Estimates, from a fitted model

Table. ML-estimated band-gap energy [electronvolts].
BiV2HoO8 (I41/amd, tetragonal), 2.69
Rb3Sb2Cl9, 2.80
SrEu2Mn3O10, 1.56
Li2BaGeO4, 5.62
Cs2NbCuTe4, 1.47
AgCd2SbSe4, 1.23
Cu13VSi3S16, 1.67
NaSe2PO7, 5.13
HgInPS, 1.06
AuCdAgS2, 1.67
Li2O0.3PS2.7, 3.89
K2Te3As4O20 (C2/c, monoclinic), 3.60
YbCsSiS4 (P21, monoclinic), 2.46
CsCrS2O6, 3.05
NaTl2VCl6, 2.14
Sn2Cr3NaO6, 1.63